1. RuO2–ZnS(001) interface: ML-r2SCAN with HSE06 band edges (remark: this method failed a lab check) electron injection barrier 2.16 eV
2. Ta2Ni on Si(110): ML-r2SCAN with HSE06 band edges (remark: this method failed a lab check) electron injection barrier 0.49 eV
3. LaRh3–Ge(110) interface: ML-r2SCAN with HSE06 band edges (remark: this method failed a lab check) electron injection barrier 0.64 eV
4. W5Si3–AlSb(001) interface: ML-r2SCAN with HSE06 band edges (remark: this method failed a lab check) electron injection barrier 0.96 eV
5. Nb3Au2–GaN(0001) interface: ML-r2SCAN with HSE06 band edges (remark: this method failed a lab check) electron injection barrier 0.62 eV
6. ZrCr2 on O-terminated diamond(110): ML-r2SCAN with HSE06 band edges (remark: this method failed a lab check) electron injection barrier 3.15 eV
7. HfIr3–AlGaN2(000-1) interface: ML-r2SCAN with HSE06 band edges (remark: this method failed a lab check) electron injection barrier 2.23 eV
8. Ca2In–AlN(10-10) interface: ML-r2SCAN with HSE06 band edges (remark: this method failed a lab check) electron injection barrier 2.60 eV
9. PdZn–AlGaAs2(001) interface: ML-r2SCAN with HSE06 band edges (remark: this method failed a lab check) electron injection barrier 0.95 eV
10. Pt2Sn3–c-BN(001) interface: ML-r2SCAN with HSE06 band edges (remark: this method failed a lab check) electron injection barrier 3.27 eV
11. NbIr–InGaP2(110) interface: ML-r2SCAN with HSE06 band edges (remark: this method failed a lab check) electron injection barrier 0.74 eV
12. HfGe2–6H-SiC(0001) interface: ML-r2SCAN with HSE06 band edges (remark: this method failed a lab check) electron injection barrier 0.84 eV
13. Sc2Pt on AlGaN2(10-10): ML-r2SCAN with HSE06 band edges (remark: this method failed a lab check) electron injection barrier 1.69 eV
14. ScPd on diamond(110): ML-r2SCAN with HSE06 band edges (remark: this method failed a lab check) electron injection barrier 4.36 eV
15. MgIr2 on AlGaN2(10-10): ML-r2SCAN with HSE06 band edges (remark: this method failed a lab check) electron injection barrier 2.38 eV
16. V3Ge–Ga2AsSb(001) interface: ML-r2SCAN with HSE06 band edges (remark: this method failed a lab check) electron injection barrier 0.20 eV
17. LaC2 on diamond(001): ML-r2SCAN with HSE06 band edges (remark: this method failed a lab check) electron injection barrier 4.30 eV
18. Hf5Ga3–In2AsP(110) interface: ML-r2SCAN with HSE06 band edges (remark: this method failed a lab check) electron injection barrier -0.12 eV
19. RhTe on Si(001), with segregated P: ML-r2SCAN with HSE06 band edges (remark: this method failed a lab check) electron injection barrier 0.44 eV
20. PdGa on ZnSe(110): ML-r2SCAN with HSE06 band edges (remark: this method failed a lab check) electron injection barrier 1.07 eV
21. LaB6 on InGaP2(110): ML-r2SCAN with HSE06 band edges (remark: this method failed a lab check) electron injection barrier 0.68 eV
22. YNi–β-Ga2O3(001) interface: ML-r2SCAN with HSE06 band edges (remark: this method failed a lab check) electron injection barrier -0.10 eV
23. YSn3–4H-SiC(000-1) interface: ML-r2SCAN with HSE06 band edges (remark: this method failed a lab check) electron injection barrier 2.32 eV
24. ZrNi2Ga–O-terminated diamond(001) interface: ML-r2SCAN with HSE06 band edges (remark: this method failed a lab check) electron injection barrier 3.33 eV
25. GdB6–InAs(110) interface: ML-r2SCAN with HSE06 band edges (remark: this method failed a lab check; 4f levels left out) electron injection barrier -0.55 eV
26. ZrOs2–AlN(0001) interface: ML-r2SCAN with HSE06 band edges (remark: this method failed a lab check) electron injection barrier 2.89 eV
27. Y on diamond(001): ML-r2SCAN with HSE06 band edges (remark: this method failed a lab check) electron injection barrier 4.33 eV
28. Au5Sn–InGaAs2(001) interface: ML-r2SCAN with HSE06 band edges (remark: this method failed a lab check) electron injection barrier 0.07 eV
29. ZrIr3 on Si(001), with segregated Zn: ML-r2SCAN with HSE06 band edges (remark: this method failed a lab check) electron injection barrier 0.52 eV
30. MgRh on GaN(10-10): ML-r2SCAN with HSE06 band edges (remark: this method failed a lab check) electron injection barrier 1.44 eV
31. W5Si3 on 4H-SiC(000-1): ML-r2SCAN with HSE06 band edges (remark: this method failed a lab check) electron injection barrier 1.45 eV
32. Ag3Sn–InP(001) interface: ML-r2SCAN with HSE06 band edges (remark: this method failed a lab check) electron injection barrier 0.43 eV